Calculated results with some random noise added

{"formula": "4H-SiC", "sg": "P6₃mc", "case": "P replacing C complexed with a vacancy on the C sublattice", "xc": "approximate hybrid DFT (HSE06)", "trap level Et − Ev (+3/+2) [eV]": 1.05}